Surrogate-model predictions for known or invented materials (not simulated directly)

## I-42d AgGaS2(101) on I41/a SrMoO4(001)
ML-r2SCAN+rVV10 with HSE06 band edges results
valence band discontinuity ΔEv (positive if higher in AgGaS2): 2.85 eV

## amorphous SiAlYNbOxNy (Si:Al:Y:Nb = 56:26:12:6, O:N = 78:22)
ML-r2SCAN+rVV10 results
remark: a learned potential made the glass
material density: 3.25 g/cc

## TlSn9PbSe5 in Pmm2
ML-r2SCAN+rVV10 results
estimated band-gap energy: 0.00 eV

## CdGa2O4 in R3m
ML-DFT-r2SCAN results
formation energy from the elements: -1.76 eV/atom

## V2Ru4ZnGa in I4_1/amd, (103) surface
ML-DFT-r2SCAN results
work function Φ: 4.37 eV

## largely disordered NiSr/a-HfSiO4 interface
ML-DFT-r2SCAN results
remark: a learned potential made the glass; this method failed a lab check
effective workfunction Φ_eff: 3.62 eV

## 4H-SiC/a-Si0.9Zn0.1O1.63N0.18 interface
ML-r2SCAN with hybrid band edges results
remark: a learned potential made the glass; this method failed a lab check
conduction band discontinuity ΔEc (positive if higher in Si0.9Zn0.1O1.63N0.18): 2.34 eV

## 4H-SiC/a-Si0.9Nd0.1O1.95 interface
ML-r2SCAN with hybrid band edges results
remark: a learned potential made the glass; this method failed a lab check; 4f levels left out
conduction band discontinuity ΔEc (positive if higher in Si0.9Nd0.1O1.95): 2.73 eV

## MgCoGa in Amm2, (001) surface
an ML model of the study of adsorption in HSE06+D4 (starting from r2SCAN's structures) results
ΔE_ads(CO) at the HSE06-D4 level: -1.66 eV

## Mg6LaPt3 in P6_3mc, (10-11) surface
ML-DFT-r2SCAN results
work function Φ: 3.28 eV

## strontium tellurate in P2_1/c, interstitial H atom
ML-DFT-HSE06 results
remark: further charges may be stable
(+1/0) donor level above the valence band: 3.36 eV

## ordered Mg0.9375Cd0.0625Si9N in R3m
ML-DFT-HSE06 results
estimated band-gap energy: 0.67 eV

## Sr3Zn9Pt2Rh2 in Pmm2
ML-DFT-HSE06 results
estimated band-gap energy: 0.00 eV

## ScRe7Co16Si8 in Fm-3m
ML-DFT-r2SCAN results
incompressibility: 275 GPa

## ErGa3 on AlGaN2(0001)
ML-DFT-r2SCAN results
interfacial energy per unit area (γ_int): 0.83 J m⁻²

## BaBe3O4 in P-62c
ML-r2SCAN+rVV10 results
shear modulus of elasticity: 81 GPa